Calculated results with some random noise added

Task: estimate the approximate HSE06 hybrid DFT result for zinc-vacancy-assisted migration of zinc-site titanium in cubic ZnSe [F-43m, cubic] (zinc-blende, net charge 0).
Answer: migration energy (E_m) for three-dimensional transport 1.2 eV

Q: What does approximate HSE06 hybrid DFT give for Ag migration by the interstitial mechanism in SrTiO3 [I4/mcm] (tetragonal, charge +2, unpaired electrons: 1)?
A: The migration energy (E_m) for three-dimensional transport is 2.61 eV.

Task: estimate the approximate r2SCAN meta-GGA result for molybdenum diffusing interstitially in rhombohedral LaAlO₃ [R-3c, rhombohedral] (rhombohedral, doubly positive, unpaired electrons: 4) (remark: If the spin changes on the way, to 2 unpaired electrons, the barrier in r2SCAN could be as low as 0.89 eV; If the spin changes on the way, to 2 unpaired electrons, the barrier in HSE06 could be as low as 0.89 eV; If the spin changes on the way, to 0 unpaired electrons, the barrier in r2SCAN in the smaller cell could be as low as 1.03 eV; In r2SCAN, in the smaller cell, this record's own spin lies at only 1.24 eV at the highest saddle of the path with 0 unpaired electrons).
Answer: migration energy (E_m) for three-dimensional transport 1.83 eV

Q: What does approximate r2SCAN meta-GGA give for calcium diffusing interstitially in cubic C [Fd-3m, cubic] (diamond-cubic, doubly positive, unpaired electrons: 2) (remark: In r2SCAN a form with the displaced host atom further from the guest, or the host further rearranged, lies up to 0.6 eV below the lowest compact form; If the spin changes on the way, to 0 unpaired electrons, the barrier in r2SCAN could be as low as 2.29 eV, or lower if opposite spins part; If the spin changes on the way, to 0 unpaired electrons, the barrier in HSE06 could be as low as 2.50 eV, or lower if opposite spins part)?
A: The migration energy (E_m) for three-dimensional transport is 2.5 eV.